Surrogate-model predictions

Q: What does ML-HSE06 give for Si on O's site next to Ta on Hf's site in monoclinic HfO2 in P21/c?
A: The fixed-charge binding energy for Si_O(-1) + Ta_Hf(+1) → Si_O–Ta_Hf(0) is 1.01 eV.

Task: estimate the ML-predicted HSE06 result for Si at a site normally held by Al directly beside interstitial Be in theta-Al2O3 in C2/m.
Answer: binding energy for Si_Al(-1) + Be_i(0) → Si_Al–Be_i(-1) 0.99 eV

Q: What does ML-estimated HSE06 give for a complex of Fe replacing a Ga atom and interstitial Ga in wurtzite GaN in P63mc?
A: The energy released by the reaction Fe_Ga(-1) + Ga_i(+1) → Fe_Ga–Ga_i(0) is 1.95 eV.

Q: What does estimated HSE06 give for N at an interstitial site and the Al vacancy on neighbouring sites in wurtzite AlN?
A: The binding energy associated with v_Al(-1) + N_i(+1) → v_Al–N_i(0) is 4.18 eV.